CaZrO$_{3}$/SrZr$_{0.25}$Ti$_{0.75}$O$_{3}$ heterojunction, (001) orientation, at the in-plane lattice constant of K$_{0.5}$Na$_{0.5}$Ta$_{0.5}$Nb$_{0.5}$O$_{3}$ by an ML model of a dielectric-dependent hybrid + spin-orbit coupling (remark: this method failed a lab check) → valence-band edge of the first layer above that of the second layer -0.45 eV
β-AlGaO$_{3}$/β-Al$_{0.75}$In$_{0.25}$GaO$_{3}$ heterojunction, (−201) orientation, at the in-plane lattice constant of β-Al$_{0.75}$Ga$_{1.25}$O$_{3}$ by an ML model of a dielectric-dependent hybrid + spin-orbit coupling (remark: this method failed a lab check) → valence-band edge of the first layer above that of the second layer -0.31 eV
β-Ga2O3/β-Al1.5Ga0.5O3 on β-In0.25Ga1.75O3(010) by an ML model of a dielectric-dependent hybrid + spin-orbit coupling (remark: this method failed a lab check) → valence-band edge of the first layer above that of the second layer 0.15 eV
KTaO3/K0.5Ag0.5Ta0.25Nb0.75O3 on KSbO3(001) by an ML model of a dielectric-dependent hybrid + spin-orbit coupling (remark: this method failed a lab check) → valence-band edge of the first layer above that of the second layer -0.45 eV
β-Ga2O3/β-AlIn0.25Ga0.75O3 on β-Al1.25Ga0.75O3(010) by an ML model of a dielectric-dependent hybrid + spin-orbit coupling (remark: this method failed a lab check) → valence-band edge of the first layer above that of the second layer 0.05 eV
PbHf0.75Sn0.25O3/BiScO3 on SrTiO3(001) by an ML model of a dielectric-dependent hybrid + spin-orbit coupling (remark: this method failed a lab check) → valence-band edge of the first layer above that of the second layer -0.12 eV
β-(Al$_{0.25}$Ga$_{0.75}$)$_{2}$O$_{3}$/β-Al$_{0.75}$In$_{0.5}$Ga$_{0.75}$O$_{3}$ heterojunction, (010) orientation, at the in-plane lattice constant of β-Al$_{0.5}$In$_{0.25}$Ga$_{1.25}$O$_{3}$ by an ML model of a dielectric-dependent hybrid + spin-orbit coupling (remark: this method failed a lab check) → valence-band edge of the first layer above that of the second layer 0.04 eV
PbTiO$_{3}$/Na$_{0.5}$Ag$_{0.5}$TaO$_{3}$ heterojunction, (001) orientation, at the in-plane lattice constant of KTa$_{0.75}$Sb$_{0.25}$O$_{3}$ by an ML model of a dielectric-dependent hybrid + spin-orbit coupling (remark: this method failed a lab check) → valence-band edge of the first layer above that of the second layer 0.73 eV
AgNbO$_{3}$/SrTiO$_{3}$ heterojunction, (001) orientation, at the in-plane lattice constant of NdGaO$_{3}$ by an ML model of a dielectric-dependent hybrid + spin-orbit coupling (remark: this method failed a lab check) → valence-band edge of the first layer above that of the second layer 0.75 eV
β-(Al$_{0.25}$Ga$_{0.75}$)$_{2}$O$_{3}$/β-(Al$_{0.75}$In$_{0.25}$)$_{2}$O$_{3}$ heterojunction, (−201) orientation, at the in-plane lattice constant of β-Al$_{1.5}$Ga$_{0.5}$O$_{3}$ by an ML model of a dielectric-dependent hybrid + spin-orbit coupling (remark: this method failed a lab check) → valence-band edge of the first layer above that of the second layer -0.07 eV
β-Al$_{0.25}$In$_{0.5}$Ga$_{1.25}$O$_{3}$/β-(Al$_{0.375}$Ga$_{0.625}$)$_{2}$O$_{3}$ heterojunction, (010) orientation, at the in-plane lattice constant of β-Ga$_{2}$O$_{3}$ by an ML model of a dielectric-dependent hybrid + spin-orbit coupling (remark: this method failed a lab check) → valence-band edge of the first layer above that of the second layer 0.12 eV
PbSnO3/BaSn0.25Ti0.75O3 on SrTiO3(001) by an ML model of a dielectric-dependent hybrid + spin-orbit coupling (remark: this method failed a lab check) → valence-band edge of the first layer above that of the second layer 0.60 eV
β-Ga2O3/β-Al0.5In0.5GaO3 on β-Al0.5Ga1.5O3(−201) by an ML model of a dielectric-dependent hybrid + spin-orbit coupling (remark: this method failed a lab check) → valence-band edge of the first layer above that of the second layer -0.44 eV
KNb$_{0.5}$Sb$_{0.5}$O$_{3}$/La$_{0.5}$Y$_{0.5}$Al$_{0.25}$Sc$_{0.75}$O$_{3}$ heterojunction, (001) orientation, at the in-plane lattice constant of BaTiO$_{3}$ by an ML model of a dielectric-dependent hybrid + spin-orbit coupling (remark: this method failed a lab check) → valence-band edge of the first layer above that of the second layer -0.32 eV
CaGeO$_{3}$/NaTa$_{0.5}$Sb$_{0.5}$O$_{3}$ heterojunction, (001) orientation, at the in-plane lattice constant of Y$_{0.5}$Bi$_{0.5}$Ga$_{0.25}$Lu$_{0.75}$O$_{3}$ by an ML model of a dielectric-dependent hybrid + spin-orbit coupling (remark: this method failed a lab check) → valence-band edge of the first layer above that of the second layer 0.42 eV
BiGaO$_{3}$/LaGa$_{0.25}$Sc$_{0.75}$O$_{3}$ heterojunction, (001) orientation, at the in-plane lattice constant of SrTiO$_{3}$ by an ML model of a dielectric-dependent hybrid + spin-orbit coupling (remark: this method failed a lab check) → valence-band edge of the first layer above that of the second layer 0.96 eV